Surrogate-model predictions

compound & space group & case & functional & remark & result \\
\hline
monoclinic ZrO2 & - & nearest-neighbor pair of a Cr atom at an interstitial site and a S atom occupying an O site & surrogate HSE06 & - & binding energy associated with S_O(0) + Cr_i(+2) → S_O–Cr_i(+2) 0.44 eV \\
α-quartz SiO2 & P3221 & Nb on the Si sublattice next to the Cu_i defect & surrogate HSE06 & - & binding energy of the complex formed via Nb_Si(0) + Cu_i(-1) → Nb_Si–Cu_i(-1) 1.42 eV \\
3C-SiC & F-43m & Fe interstitial adjacent to the C-on-Si substitution & estimated HSE06 & shallow levels aren't counted & energy of the +2/+1 transition above the valence band top 1 eV \\
ZnO & P63mc & interstitial P with charge +1, wurtzite & ML-r2SCAN & - & rate-limiting migration barrier 1.17 eV \\
silicon & - & Co_i-K_i pair & ML-HSE06 & shallow levels aren't counted & E(+1/0) − E_VBM 1.06 eV \\
HfZrO4 & Pc & one Si atom in place of a host Hf atom and the Fe_Hf substitutional defect side by side, an ordered alloy & estimated HSE06 & - & complex binding energy, Fe_Hf(+1) + Si_Hf(+1) + h⁺ → Fe_Hf–Si_Hf(+3) 0.31 eV \\
BeO & P63mc & interstitial S with charge -2, wurtzite & ML-estimated r2SCAN & - & migration barrier 2.19 eV \\
monoclinic HfO2 & - & complex of Ba replacing a Hf atom and an extra, interstitial Ni atom & ML-estimated HSE06 & - & binding energy, neutral complex from neutral partners 3.92 eV \\
α-Al2O3 & - & extra, interstitial Cu atom beside Ti substituting for Al & ML-predicted HSE06 & - & neutral-state association energy 2.78 eV \\
wurtzite GaN & - & one Co atom in an interstitial position as a nearest neighbour of the C-on-N substitution & ML-HSE06 & - & binding energy (positive if they attract) (C_N(-1) + Co_i(+2) → C_N–Co_i(+1)) 1.63 eV \\
beta-Ga2O3 & C2/m & extra, interstitial Co atom beside substitutional O on the Ga sublattice & estimated HSE06 & - & binding energy (positive if they attract) (O_Ga(-2) + Co_i(+1) → O_Ga–Co_i(-1)) 3.01 eV \\
cubic BN & - & Br interstitial carrying total charge +1 & estimated HSE06 & - & long-range migration barrier 2.78 eV \\
zinc-blende GaAs & - & O on As's site next to interstitial Fe & surrogate HSE06 & shallow levels aren't counted & transition level above valence band (+1/0) 0.66 eV \\
bixbyite In2O3 & Ia-3 & substitutional W on the In sublattice beside W at an In site & surrogate HSE06 & shallow levels aren't counted & transition level above valence band (+5/+4) 1.85 eV \\
periclase (MgO) & - & F_i-Li_i pair & surrogate HSE06 & shallow levels aren't counted & transition level above valence band (+1/0) 0.73 eV \\
tetragonal SrTiO3 & - & complex of an empty Sr lattice site and the Co_i defect at nearest-neighbour separation & ML-predicted HSE06 & shallow levels aren't counted & position of the +1/0 level above the VBM 1.27 eV \\
Ge & - & defect pair of a substitutional Li atom and a substitutional vanadium atom & ML-HSE06 hybrid DFT & - & binding energy Eb for Li_Ge⁻ + vanadium_Ge⁻ ⇌ (Li_Ge-vanadium_Ge)²⁻ (positive if bound) 1.25 eV \\
wurtzite AlN & P63mc & nearest-neighbour pair of S substituting for N and a single Sn atom replacing Al & ML-HSE06 & shallow levels aren't counted & position of the +2/0 level above the VBM 3.56 eV \\
rutile TiO2 & - & nearest-neighbor pair of Na on the Ti site and B replacing a Ti atom & estimated HSE06 & - & E_B (neutral) 1.4 eV \\
cubic Y2O3 & Ia-3 & F at a site normally held by O directly beside a single S atom replacing O & ML-estimated HSE06 & - & binding energy of the complex formed via F_O(-1) + S_O(0) → F_O–S_O(-1) 0.37 eV \\
rutile SnO2 & - & first-neighbour pair formed by P on the O sublattice and the H_i defect & surrogate HSE06 & shallow levels aren't counted & ε(+2/0) referenced to the valence band edge 1.56 eV \\
rhombohedral LaAlO3 & - & complex of Mn at an interstitial site and C at a site normally held by O at nearest-neighbour separation & ML-HSE06 & - & binding energy of the complex formed via C_O(-1) + Mn_i(+1) → C_O–Mn_i(0) 1.72 eV \\
SiGe, ordered as zinc blende (the real alloy is random) & - & As on Ge's site next to Pt on Ge's site & ML-predicted HSE06 & shallow levels aren't counted & 0/-1 level relative to the VBM 0.76 eV \\
Si2N2O & Cmc21 & first-neighbour pair formed by a vacancy on the Si sublattice and a single S atom replacing N & ML-HSE06 & shallow levels aren't counted & depth of the +1/0 level below the CBM 5 eV \\